ML-HSE06 hybrid DFT gives the Mg_Ga defect in GaAgTeO (Cc, no. 9) (remark: further charges may be stable) a (0/−) CTL above the VBM of 0.08 eV. ML-r2SCAN with HSE06 band edges predicts that the V_Zr defect in ZrZnCa₂S₅ (Cmc2₁, no. 36) (remark: further charges may be stable) has a (0/−) CTL above the VBM of 0.97 eV. ML-r2SCAN+rVV10 with HSE06 band edges predicts that Ir on Mg's site in MgZnSe2 (R3m) (remark: further charges may be stable) has a (0/−) CTL above the VBM of 2.10 eV. ML-HSE06 hybrid DFT gives the W_Nb defect in NbSr₂N₃ (C2/c, no. 15) (remark: further charges may be stable) a (0/−) CTL above the VBM of 3.11 eV. ML-HSE06 hybrid DFT gives P vacancy in MgZnAs2P2O12 (C2) (remark: further charges may be stable) a (0/−) CTL above the VBM of 2.72 eV. ML-HSE06 hybrid DFT gives the Sb_Cl defect in ScTe₆Cl₃ (R3̄c, no. 167) (remark: further charges may be stable) a (0/−) CTL above the VBM of 0.80 eV. ML-DD-RSH-CAM predicts that the Mn_Ta defect in TaRbO₃ (C2/m, no. 12) (remark: further charges may be stable) has a (0/−) CTL above the VBM of 1.79 eV. ML-r2SCAN with HSE06 band edges predicts that the Mg_In defect in InCaF₅ (C2/c, no. 15) (remark: further charges may be stable) has a (0/−) CTL above the VBM of 3.22 eV. ML-DD-RSH-CAM gives Si on N's site in Si3N4 (P63/m) (remark: further charges may be stable) a (0/−) CTL above the VBM of 4.94 eV. ML-HSE06 hybrid DFT predicts that the Mn_Mg defect in AlMg₂MnS₄ (I4̄2m, no. 121) (remark: further charges may be stable) has a (0/−) CTL above the VBM of 2.65 eV. ML-r2SCAN+rVV10 with HSE06 band edges gives the V_Te defect in GaInAg₂Te₄ (I4̄, no. 82) (remark: further charges may be stable) a (0/−) CTL above the VBM of 0.74 eV. ML-r2SCAN with HSE06 band edges predicts that the Cl_O defect in TiGa₄O₈ (C2/m, no. 12) (remark: further charges may be stable) has a (0/−) CTL above the VBM of 4.14 eV.